Estimated by a model fitted to DFT

SnO2, interstitial N atoms in the -1 charge state, rutile by estimated r2SCAN => migration barrier 1.32 eV
α-quartz SiO2, complex of S substituting for O and a F_i interstitial by ML-HSE06 => Fermi-level-dependent binding energy at the conduction band's bottom 0.57 eV
α-Al2O3, As-on-Al substitution adjacent to one Ga atom in place of a host Al atom by estimated HSE06 => pair binding energy (As_Al(+2) + Ga_Al(0) → As_Al–Ga_Al(+2)) 0.01 eV
bixbyite In2O3 (Ia-3), extra, interstitial Mn atom beside a Cu_i interstitial by ML-predicted HSE06 => binding energy of the complex formed via Cu_i(+2) + Mn_i(+3) → Cu_i–Mn_i(+5) -1.53 eV
molybdenite (MoS2) (P63/mmc), first-neighbour pair formed by W occupying one Mo site and the Re-on-Mo substitution by estimated HSE06 (remark: shallow levels aren't counted) => E(+1/0) − E_VBM 0.98 eV
Si-I, Li_i defect and one Co atom in an interstitial position on neighbouring sites by estimated HSE06 => binding energy for Co_i(0) + Li_i(+1) + e⁻ → Co_i–Li_i(0) 0.27 eV
Cu2O (Pn-3m), extra H atom between lattice sites and the K interstitial on neighbouring sites by ML-predicted HSE06 => energy released by the reaction H_i(+1) + K_i(+1) → H_i–K_i(+2) -0.29 eV
GeO2 (P42/mnm), +3 state of interstitially diffusing Lu, rutile by ML-r2SCAN => migration barrier 1.42 eV
HfZrO4 (Pc), Ga_O-Si_Zr complex, an ordered alloy by surrogate HSE06 (remark: shallow levels aren't counted) => transition level above valence band (-2/-3) 4.82 eV
rhombohedral LaAlO3, one In atom in place of a host La atom in the first coordination shell of an interstitial H atom by ML-predicted HSE06 => binding energy with the Fermi level at mid-gap 0.39 eV
HfO2 (P21/c), substitutional Se on the O sublattice diffusing with a O vacancy in charge state +2, monoclinic by ML-r2SCAN => migration energy 2.69 eV
zinc-blende GaSb (F-43m), complex of substitutional Ba on the Ga sublattice and Ga replacing a Sb atom by estimated HSE06 (remark: shallow levels aren't counted) => ε(-1/-2) referenced to the valence band edge 0.59 eV